# Learned estimates of DFT results for materials that may not exist (not calculations)

| formula | method | remark | electron barrier from the first layer into the second [eV] |
|---|---|---|---|
| In0.1875Al0.8125As/In0.8125Al0.1875As on ZnTe(001) | ML-HSE06+SOC | this method failed a lab check | -0.68 |
| junction between Si$_{0.78125}$Ge$_{0.21875}$ and In$_{0.0625}$Al$_{0.4375}$Ga$_{0.5}$As, (001) orientation, at the in-plane lattice constant of Si$_{0.90625}$Ge$_{0.09375}$ | ML-HSE06+SOC | this method failed a lab check | 0.35 |
| junction between InAs and In$_{0.9375}$Ga$_{0.0625}$P, (001) orientation, at the in-plane lattice constant of GaSb | ML-HSE06+SOC | this method failed a lab check | 0.46 |
| junction between Si$_{0.5625}$Ge$_{0.4375}$ and Si$_{0.28125}$Ge$_{0.71875}$, (001) orientation, at the in-plane lattice constant of Si | ML-HSE06+SOC | this method failed a lab check | 0.11 |